Tl(NO₃)₃·3H₂O [R3̄, rhombohedral], thallium hopping between interstitial positions, ion charge: 2, path: the easiest / ML-HSE06 on a learned potential's paths / activation energy for migration 0.79 eV
tetragonal CdZnTe₂ (100) [zincblende (110)] on an orthorhombic ZrPtGe (100) substrate, lattice match 3 / ML-r²SCAN+rVV10 (remark: this method failed a lab check) / work per unit area to separate the interface into two free surfaces 2.04 J/m^2
amorphous Bi80H20 at 2.046 g/cm³ / ML-r²SCAN+rVV10 (remark: a learned potential made the glass) / energy of formation from the elements 0.06 eV/atom
a-Hf₀.₅₆Al₀.₃₉Sr₀.₀₅O₁.₇₅₅ / ML-r²SCAN+rVV10 (remark: a learned potential made the glass) / Young's modulus 145 GPa
Ca₂OI₂ [Ibam, orthorhombic], temperature: 300 K / ML-r²SCAN+rVV10 / phonon thermal conductivity of the isotopically pure crystal 1.36 W m⁻¹ K⁻¹
Sc₈Mg₂In [C2/m, monoclinic] / ML-DFT-r2SCAN / E_form -0.06 eV/atom
NbN (100) contact to α-In₂Se₃ monolayer (tetrahedral In down) / ML-r²SCAN+rVV10 with HSE06 band edges (remark: this method failed a lab check) / n-SBH 0.00 eV
Zr2Nb18InTe42Mo7 [C2/m] / ML-r²SCAN+rVV10 / bulk modulus B_0 43.4 GPa